Rough figures, taken from calculations and perturbed at random.

According to approximate hybrid DFT (HSE06), the binding energy (energy released on pairing) for neutral defects for P on Si's site next to interstitial H in 3C-SiC (F-43m) equals 1.32 eV.
Based on approximate hybrid DFT (HSE06), the binding energy (energy released on pairing) for neutral defects for nitrogen substituting for oxygen neighboring gallium substituting for germanium (N_O–Ga_Ge) in rutile GeO2 (P4_2/mnm) is estimated at about 0.34 eV.
The approximate hybrid DFT (HSE06) result for the binding energy (energy released on pairing) for neutral defects of fluorine at an interstitial site neighboring the silicon vacancy (F_i–V_Si) in 4H-SiC (P6_3mc) (remark: v_Si–F_i can rearrange into a lower defect; v_Si can rearrange into a lower defect) is about 5.47 eV.
We consider hafnium substituting for gallium neighboring carbon substituting for oxygen (Hf_Ga–C_O) in monoclinic Ga2O3, for which the approximate hybrid DFT (HSE06) binding energy (energy released on pairing) for neutral defects is 0.09 eV.
Going by approximate hybrid DFT (HSE06), the binding energy (energy released on pairing) for neutral defects for Ga on Al's site next to Mg on Al's site in theta-Al2O3 (C2/m) should be -0.1 eV.
The approximate hybrid DFT (HSE06) binding energy (energy released on pairing) for neutral defects for hydrogen at an interstitial site neighboring gallium at a substitutional site (H_i–Ga_Si) in c-Si is 1.92 eV.
With the approximate hybrid DFT (HSE06) functional, the binding energy (energy released on pairing) for neutral defects for oxygen substituting for phosphorus neighboring nitrogen substituting for phosphorus (O_P–N_P) in zinc-blende GaP (F-43m) works out to 0.27 eV.
Property: binding energy (energy released on pairing) for neutral defects; system: Al on Si's site next to O on N's site in Si2N2O (Cmc21); approximate hybrid DFT (HSE06) value: about 5.76 eV.
The approximate hybrid DFT (HSE06) functional places the binding energy (energy released on pairing) for neutral defects for In on Zn's site next to N on Se's site in zinc-blende ZnSe (F-43m) at about 3.24 eV.
Approximate hybrid DFT (HSE06) predicts the binding energy (energy released on pairing) for neutral defects for silicon at a substitutional site neighboring sulfur at a substitutional site (Si_Ge–S_Ge) in α-Ge to be 0.04 eV.
For the binding energy (energy released on pairing) for neutral defects of tin substituting for hafnium neighboring nitrogen substituting for oxygen (Sn_Hf–N_O) in m-HfO2, approximate hybrid DFT (HSE06) yields about 0.24 eV.
The short answer is that the approximate hybrid DFT (HSE06) binding energy (energy released on pairing) for neutral defects for lithium substituting for gallium neighboring fluorine substituting for oxygen (Li_Ga–F_O) in beta-Ga2O3 is 4.4 eV.
For a system consisting of nitrogen at a substitutional site neighboring gallium at a substitutional site (N_Si–Ga_Si) in diamond cubic Si (Fd-3m), the approximate hybrid DFT (HSE06) binding energy (energy released on pairing) for neutral defects is 2.1 eV.
Next is tin at a substitutional site neighboring tin at a substitutional site (Sn_Si–Sn_Si) in c-Si, where approximate hybrid DFT (HSE06) puts the binding energy (energy released on pairing) for neutral defects at about -0.2 eV.
